ML estimates for materials that may not exist (not calculations)

Within ML-r²SCAN, quasi-harmonic to first order, Co6Ni8Pt [No. 148] is found to have an average linear CTE at room temperature (r2SCAN) of 12 10⁻⁶/K.

Within ML-HSE, Be2Ga7CoAgGe3Te8 [No. 2] is found to have a predicted energy gap of 0.6 eV.

a monoclinic MgWO4(010)/cubic MgO(100) stack was studied in ML-r²SCAN+rVV10 (remark: this method failed a lab check), where its work of separation (WoS) equals 1.1 J m⁻².

AcGa2Cu5 [P4/mmm] was studied in ML-r²SCAN, where its bare plasma frequency ωpl equals 5.4 eV.

a cubic ScAuSn(110)/rhombohedral GeTe(11-20) stack was studied in ML-r²SCAN+rVV10 (remark: this method failed a lab check), where its work of separation (WoS) equals 1.5 J m⁻².

A neutral Se vacancy in NaBiSe2 [Fd-3m] (Se-rich) was studied in ML-r²SCAN+rVV10, where its ΔEf equals 2.5 eV.

Within ML-r²SCAN, the (01-11) surface of Ca9Sn3P2 [P-3m1] is found to have an E_vac − EF of 2.9 eV.

Within ML-r²SCAN, Ta3WSe2 [No. 99] is found to have a predicted energy gap of 0.0 eV.

Within ML-r²SCAN+rVV10, CuPd(110)/ZrSi2(111) (C49 structure) (remark: this method failed a lab check) is found to have an interfacial cleavage energy of 3.4 J m⁻².

Within ML-r²SCAN+rVV10, a tetragonal ZrSiSe(001)/cubic Si(111) stack (remark: this method failed a lab check) is found to have a work of separation (WoS) of 1.0 J m⁻².

amorphous Sc0.6Ca0.4O1.3 on monolayer WS2 was studied in ML-r²SCAN with hybrid band edges (remark: a learned potential made the glass; this method failed a lab check), where its Ec(insulator) - Ec(semiconductor) equals 3.0 eV.

Within ML-r²SCAN+rVV10, a (10-3)-oriented surface of β-P4S5 is found to have a γ_surf of 0.1 J m⁻².